tetragonal Pd$_5$AuGa$_4$ [P4/mmm] by ML-r2SCAN → stiffness coefficient c$_{13}$ 147 GPa